These calculated values have been blurred a little, so none is exact

## wurtzite GaN, Sc_Ga-V_Ga complex
approximate HSE06 results
remark: Sc_Ga–v_Ga can rearrange into a lower defect
binding energy for Sc_Ga(0) + v_Ga(-3) → Sc_Ga–v_Ga(-3): -0.15 eV

## silicon, complex of tin substituting for silicon and a C_i interstitial
approximate HSE06 results
reaction energy gain for Sn_Si(0) + C_i(-1) → Sn_Si–C_i(-1): 0.05 eV

## rhombohedral YOF, Ca interstitial in the +2 charge state
approximate HSE06 results
remark: In r2SCAN the search met a form with two or more host atoms on other elements' sites, 2.2 eV under the path's top
long-range migration barrier (in all three dimensions): 4.01 eV

## rhombohedral LiTaO3, N interstitial [-3]
approximate r2SCAN results
migration barrier (in all three dimensions): 1.78 eV

## beta-Ga2O3, C occupying one O site as a nearest neighbour of the H_i defect
approximate HSE06 results
transition level above valence band (+3/+1): 2.57 eV

## α-quartz SiO2, single P atom replacing Si with an empty O lattice site as its nearest neighbour
approximate HSE06 results
binding energy for E_F pinned at the conduction band's bottom: 1.01 eV

## rock-salt MgO, nearest-neighbor pair of substitutional Na on the Mg sublattice and F in place of one O atom
approximate HSE06 results
reaction energy gain for F_O(+1) + Na_Mg(-1) → F_O–Na_Mg(0): 1.11 eV

## Y2O3 [Ia-3], P migration by the interstitial mechanism, bixbyite, charge +5
approximate HSE06 results
remark: r2SCAN's barrier changed by -0.50 eV from the smaller supercell to the larger, so it may not be converged in the cell's size
rate-limiting migration barrier (in all three dimensions): 2.79 eV

## bixbyite In2O3, 1NN complex of Ge substituting for In with a single C atom replacing O
approximate HSE06 results
remark: the host may rearrange around C_O–Ge_In(+7); C_O–Ge_In(+7) may not be converged; C_O(+6) may not be converged
binding energy (positive if they attract) (C_O(+6) + Ge_In(+1) → C_O–Ge_In(+7)): -1.44 eV

## C [Fd-3m], B in place of one C atom paired with a C interstitial
approximate HSE06 results
defect-pair binding energy for B_C(-1) + C_i(+1) + h⁺ → B_C–C_i(+1): 3.51 eV

## monoclinic ZrO2, 1NN complex of the O interstitial with a single Ta atom replacing Zr
approximate HSE06 results
remark: Ta_Zr–O_i(-2) is lower with its parts further apart
binding energy (positive if they attract) (Ta_Zr(0) + O_i(-2) → Ta_Zr–O_i(-2)): -0.15 eV

## monoclinic HfO2, one S atom in place of a host O atom as a nearest neighbour of the Zr-on-Hf substitution
approximate HSE06 results
transition level above valence band (+2/0): 2.37 eV

## α-Al2O3, single C atom replacing Al paired with the O interstitial at nearest-neighbour distance
approximate HSE06 results
remark: some electrons of C_Al–O_i(-5) may be the host's own; C_Al–O_i(-5) may not be converged; C_Al–O_i(-7) is lower with its parts further apart; the host may rearrange around C_Al–O_i(-7); some electrons of C_Al–O_i(-7) may be the host's own; C_Al–O_i(-7) may not be converged
ε(-5/-7) − E_V: 7.31 eV

## C54 TiSi2, interstitially diffusing He
approximate r2SCAN results
activation energy for migration (in all three dimensions): 0.06 eV

## wurtzite AlN, Be on Al's site next to Sc on Al's site
approximate HSE06 results
complex binding energy with E_F at the valence band's top: 0.12 eV

## GeO2 [P42/mnm], interstitial Mg diffusion, rutile, charge +2
approximate HSE06 results
migration barrier (along [0 0 1]): 0.43 eV

## wurtzite ZnO, Cl at an O site paired with Cl at an O site
approximate HSE06 results
binding energy with pair and constituents neutral: -0.44 eV

## Hf0.5Zr0.5O2 in hafnia's polar orthorhombic form, with Hf and Zr in alternate (001) planes, Ga occupying one Hf site next to the Y_Zr substitutional defect
approximate HSE06 results
remark: the host may rearrange around Ga_Hf–Y_Zr(+2); the host may rearrange around Ga_Hf–Y_Zr(+1)
thermodynamic +2/+1 level above the valence band: 0.24 eV

## zinc-blende GaAs [F-43m], one As atom in place of a host Ga atom as a nearest neighbour of N substituting for As
approximate HSE06 results
charge-neutral pair binding energy: 1.1 eV

## Ge [Fd-3m], vacancy-mediated Te diffusion, diamond-cubic, on Ge's site, paired with a vacancy of Ge, charge -2
approximate r2SCAN results
migration enthalpy (in all three dimensions): 1.79 eV

## hexagonal La2O3 [P-3m1], N at an O site
approximate HSE06 results
remark: the host may rearrange around N_O(+2)
transition level for +2/0 relative to the VBM: 1.66 eV

## crystalline InGaZnO4, with Ga and Zn ordered in rows, interstitial H beside N substituting for O
approximate HSE06 results
remark: N_O–H_i(+5) may not be converged
thermodynamic charge transition level (+5/0) from the valence band: 0.84 eV

## rhombohedral LaAlO3, single F atom replacing O as a nearest neighbour of Sr substituting for La
approximate HSE06 results
charge transition level (+1/0) below the conduction band minimum: 4.97 eV

## cubic BAs [F-43m], As substituting for B paired with As substituting for B
approximate HSE06 results
pair binding energy (As_B(+1) + As_B(+1) → As_B–As_B(+2)): -0.58 eV

## BN [F-43m], Si migration by the interstitial mechanism, zinc-blende, charge 0
approximate r2SCAN results
remark: At the highest saddle the closed shell isn't the lowest electronic state
activation energy for migration (in all three dimensions): 5.63 eV

## 3C-SiC, nearest-neighbour configuration of B substituting for C and one Al atom in place of a host Si atom
approximate HSE06 results
remark: at or just beyond a band edge in HSE06
thermodynamic +1/0 level above the valence band: 0.37 eV

## CaF2 [Fm-3m], vacancy of F next to a vacancy of F
approximate HSE06 results
charge-neutral pair binding energy: 0.56 eV

## bixbyite Sc2O3, first-neighbour pair formed by the Al_Sc substitutional defect and the N_O substitutional defect
approximate HSE06 results
remark: Al_Sc–N_O(+5) can rearrange into a lower defect; the host may rearrange around Al_Sc–N_O(+5)
energy lowering upon pairing, Al_Sc(+1) + N_O(+4) → Al_Sc–N_O(+5): 0.47 eV

## rutile SnO2, nitrogen in place of one oxygen atom next to zinc substituting for tin
approximate HSE06 results
remark: N_O–Zn_Sn(+5) may not be converged
ε(+5/+3) referenced to the valence band edge: -0.62 eV

## TiO2 [I41/amd], Ta hopping via vacancies, anatase, on Ti's site, paired with a vacancy of Ti, charge -3
approximate r2SCAN results
remark: The r2SCAN search in 96 sites also met a path whose top is at only about 2.3 eV
energy barrier for diffusion (excluding formation) (along [1 0 0]): 3.01 eV

## tungstenite (WS2) [P63/mmc], Cl in place of one S atom next to a Mo_W substitution
approximate HSE06 results
neutral binding energy: 0.04 eV

## zinc-blende CdTe [F-43m], cadmium vacancy
approximate HSE06 results
transition level for 0/-2 relative to the VBM: 0.1 eV